Machine-learning estimates.

With ML-r²SCAN+rVV10, we obtain for RbCdScSe3 (space group Cmcm) an average electron effective mass of 1.3 m_e.